# Predictions of a model fitted to DFT for materials that may not exist

1. Fe(110) on C-ended W2C(110) (ζ-Fe2N structure): ML-r²SCAN+rVV10 (remark: this method failed a lab check) separation work 3.91 J m⁻²
2. La3Ni2CuAl3 in Cm: ML-r2SCAN G 30.5 GPa
3. Si2Cu4GaGe3 in P-4m2: ML-r2SCAN free-carrier plasma frequency 5.91 eV
4. amorphous Sn65Li30Ga5 oxide: ML-r²SCAN+rVV10 (remark: a learned potential made the glass) mass density 5.77 g/cc
5. Fm-3m Cu (100) contact to P42/nmc ZrO2 (001), coincidence cell 2: ML-r²SCAN+rVV10 with HSE06 band edges (remark: this method failed a lab check) Schottky barrier Φn 1.04 eV
6. bilayer SbAsO3: ML-r²SCAN+rVV10 (remark: this method failed a lab check) work of adhesion (Wad) 0.358 J m⁻²
7. Mg3O2S in P3: ML-r²SCAN+rVV10 bulk modulus 102 GPa
8. Au2GeSiP2 in P1: ML-r²SCAN+rVV10 predicted band gap Eg 0.30 eV
9. CeSb6 in P4/nbm: ML-r2SCAN free-carrier plasma frequency 2.88 eV
10. amorphous In81S11Zr8 oxide: ML-r²SCAN+rVV10 (remark: a learned potential made the glass) mass density 6.30 g/cc
11. amorphous Ga–Ge–S (10 at.% Ga, 54 at.% Ge and 36 at.% S): ML-r²SCAN+D3 (remark: a learned potential made the glass) energy of formation (E_form) -0.19 eV/atom
12. V12Ge2As2C in R-3m: ML-r²SCAN, quasi-harmonic to first order mean linear thermal expansion coefficient at 300 K from r2SCAN 7.7 ppm/°C
13. MgHg2S3 in Cmc21: ML-r²SCAN and r²SCAN+rVV10 low-frequency dielectric constant 13.0
14. amorphous Ge–Sb–Se (15 at.% Ge, 11 at.% Sb and 74 at.% Se): ML-r²SCAN with HSE06's shift (remark: a learned potential made the glass; this method failed a lab check) predicted optical gap E_opt from Tauc extrapolation 1.58 eV
15. Pm-3m TbZn (100)/Fm-3m MnO (100) junction: ML-r²SCAN+rVV10 (remark: this method failed a lab check) ideal work of separation (W_sep) 2.04 J m⁻²
16. Mo2FeGaN in P4/mmm, (001) surface: an ML model of the study of adsorption in HSE06+D4 (starting from r²SCAN's structures) HSE06-D4 Ead of S -1.94 eV
17. amorphous Ta45Sb46La9 oxide: ML-r2SCAN (remark: a learned potential made the glass) energy of formation (E_form) -2.43 eV/atom
18. Cd2ZnAs6(013) surface in F222, from the bulk band edges: ML-r2SCAN valence band maximum below the vacuum level 5.06 eV
19. junction between GaSb0.75As0.25 and In0.875Ga0.125As0.8125Sb0.1875, (110) orientation, at the in-plane lattice constant of GaAs: ML-HSE06 with spin–orbit coupling (remark: this method failed a lab check) valence band offset of GaAs0.25Sb0.75 with respect to In0.875Ga0.125As0.8125Sb0.1875 0.26 eV
20. Cu8Li15RuAl8 in F-43m, (111) surface: ML-RPBE E_ads(N) from RPBE -0.38 eV
21. Ba4SiP4 in P-43n: ML-r²SCAN+rVV10 bulk modulus 46.3 GPa
22. In2TeSe5 in P1: ML-r²SCAN and r²SCAN+rVV10 low-frequency dielectric constant 15.8
23. F-43m CdS(110) on Fd-3m La2Hf2O7(110): ML-r²SCAN+rVV10 (remark: this method failed a lab check) ideal work of separation (W_sep) 0.62 J m⁻²
24. Ge2WO5 in Immm, Al replacing Ge: ML-r²SCAN with HSE06 band edges (remark: further charges may be stable) transition level ε(+/0) measured from the VBM 1.44 eV
25. ordered Mg0.5Cd0.5O in R3m: ML-r2SCAN G 28.6 GPa
26. In7SnO12 in R-3: ML-r2SCAN bulk modulus 163 GPa
27. junction between Ge0.3125Si0.6875 and AlSb0.125As0.875, (110) orientation, at the in-plane lattice constant of Al0.6875Ga0.3125As: ML-HSE06 with spin–orbit coupling (remark: this method failed a lab check) valence band offset of Si0.6875Ge0.3125 with respect to AlAs0.875Sb0.125 0.44 eV
28. amorphous Ga–Ge–S (15 at.% Ga, 7 at.% Ge and 78 at.% S): ML-HSE06 (remark: a learned potential made the glass) predicted band gap excluding tail states 2.49 eV
29. amorphous Si–Se (22 at.% Si and 78 at.% Se): ML-r²SCAN+D3 (remark: a learned potential made the glass) energy of formation (E_form) -0.23 eV/atom
30. amorphous Al–As–Se (10 at.% Al, 11 at.% As and 79 at.% Se): ML-r²SCAN+rVV10 (remark: a learned potential made the glass) formation energy relative to the pure elements -0.15 eV/atom
31. junction between In0.1875Ga0.8125As0.4375Sb0.5625 and In0.8125Ga0.1875As0.3125P0.6875, (001) orientation, at the in-plane lattice constant of GaSb: ML-HSE06 with spin–orbit coupling (remark: this method failed a lab check) conduction band offset of In0.8125Ga0.1875As0.3125P0.6875 with respect to In0.1875Ga0.8125As0.4375Sb0.5625 -0.09 eV
32. Ca3C3Te in P-6m2: ML-r2SCAN predicted band gap Eg 1.15 eV